Estimates for ideal, clean interfaces

Task: estimate the ML-r2SCAN+rVV10 result for Hf2Si(001) (I4/mcm) deposited on Fe(100) (Im-3m).
Answer: work per unit area to separate the interface into two free surfaces 5.07 J/m2

Q: What does ML-r2SCAN+rVV10 give for Pt3Ge(211) (I4/mcm) deposited on GeO2(100) (P42/mnm) (remark: this method failed a lab check: work of separation)?
A: The work per unit area to separate the interface into two free surfaces is 0.8 J/m2.